These notes report only estimates from a machine-learned model of what the named methods would give, not calculations or measurements. Some random noise has been added.

The film-substrate work of separation (including relaxation, with the impurity remaining on the surface where it is more stable) that ML-r2SCAN+rVV10 assigns to a layer of Cu(001) on a substrate of TiSi-ended Ti5Si3(10-11) (Mn5Si3 structure) with an amount of Cl equivalent to 0.26 ML sandwiched between them (remark: this method has passed no lab check, and failed one on pairs that react) is 1.1 J/m².
Turning to the Al3Sc(111)/rhombohedral trifluoride-type AlF3(01-12) boundary decorated with 4.2e14 C atoms per square centimetre (remark: this method failed a lab check: a work of adhesion's change between two substrates), the ML-r2SCAN+rVV10 interfacial work of separation amounts to 1.1 J/m².
Turning to the Zn(0001)/W2C(101) (ζ-Fe2N structure) junction incorporating 7.1 atoms of O per square nanometre (remark: this method has passed no lab check, and failed one on pairs that react), the ML-r2SCAN+rVV10 relaxed separation energy per unit area amounts to 1.2 J/m².
Turning to the Sn(100)/ZrO2(001) (tetragonal zirconia structure) boundary decorated with H impurities at 9.2e14 cm⁻² (remark: this method failed a lab check: a work of adhesion's change between two substrates), the ML-r2SCAN+rVV10 work of separation (relaxed, with the impurity staying on whichever surface gives the lower energy) amounts to 0.3 J/m².
Evaluating the pairwise binding energy for a defect pair in SiGe with one Ru atom in an interstitial position next to the Nb_Si substitutional defect (remark: all defects neutral) with ML-HSE06 gives 1.4 eV.
In ML-HSE06, the attachment energy (one extra neutral interstitial joining a neutral cluster, positive if bound) associated with the BiV complex in Ge with a single Zr interstitial attached is 2.5 eV.
What does ML-r2SCAN+rVV10 give for the work of separation (relaxed, with the impurity staying on whichever surface gives the lower energy) of an interface holding Cl impurities at 8.0e14 cm⁻² between Cu(001) and pseudobrookite-type Ta3N5(110) (remark: this method failed its lab check)? 0.49 J/m2.
For ZrO2-ended cubic perovskite-type BaZrO3(001) covered first with N at a dose of 6.6e14 cm^-2 and then with Os(0001) (remark: not checked against measurements), ML-r2SCAN gives the relaxed separation work as 0.68 J/m2.
The ML-HSE06 data give the complex binding energy (sum of the two neutral formation energies minus that of the neutral pair) for Si (Fd-3m) containing Pd substituting for Si and the Pd_i defect as nearest neighbours as 1.9 eV.
We report the ML-r2SCAN interface segregation energy (lowest-energy interface site minus semiconductor bulk site) for Mo3Ge on Si(001) with an interstitial F atom at the interface (remark: an idealized interface) as -1.8 eV.
ML-HSE06 predicts the binding energy (separated minus paired, all defects neutral) for zinc-blende ZnTe with the F_Te substitutional defect sitting right next to a single Be atom replacing Zn to be about 0.45 eV.
This section concerns an interstitial Fe atom at the boundary between Ge(111) and a film of PtGe2 (CaCl2 type) (remark: an idealized interface), whose segregation energy per dopant atom in ML-r2SCAN is about -2.23 eV.
When InP containing the Na interstitial and Al substituting for In as nearest neighbours is treated with ML-HSE06, the pair binding energy (neutral charge states, negative if unbound) is 0.5 eV.
If you need the work of adhesion (energy per area to part the interface into relaxed surfaces, leaving the impurity where the energy is lower) for CuAu(101) on rock salt-type TaN(110) with 8.6 atoms of Cl per square nanometre between them (remark: this method has passed no lab check, and failed one on pairs that react), ML-r2SCAN+rVV10 gives 0.87 J/m².
Note that the ML-HSE06 pair binding strength (energy by which the neutral pair lies below its separate neutral constituents) for the nearest-neighbour configuration of an extra Ru atom between lattice sites and substitutional Sr in Ge is 2.0 eV.
At the ML-HSE06 level, the defect-pair binding energy (all species neutral, positive for attraction) for the first-neighbour pair formed by an extra Li atom between lattice sites and one F atom in place of a host O atom in rutile GeO2 is 0.40 eV.
Next is Ag(111) on NiSi2(111) (fluorite structure) with a sheet density of 2.0e14 Si atoms per cm² between them (remark: this method has passed no lab check, and failed one on pairs that react), where ML-r2SCAN+rVV10 puts the work of separation after relaxation at 1.64 J/m².
